ML estimates for materials that may not exist

Compound & Space group & System & Theory & Remark & Result \\
\hline
amorphous Ge$_{29}$Sb$_{10}$Te$_{33}$Se$_{28}$ & - & - & ML-r²SCAN & a learned potential made the glass & static dielectric constant 22.0 \\
Pb$_{2}$YSbO$_{6}$ & C2/c, #15 & - & ML-r²SCAN & - & mean lattice thermal conductivity with one isotope of each element at 300 K by the Boltzmann equation in r2SCAN 1.38 W/(m K) \\
Ca$_{3}$Pd$_{2}$O$_{5}$ & Immm, #71 & (001) face & ML-r²SCAN & - & ionization potential 3.27 eV \\
CaS(100)/Bi$_{2}$Se$_{3}$(0001) & - & - & ML-r²SCAN+rVV10 with HSE06 band edges & - & valence offset (film less substrate) 0.25 eV \\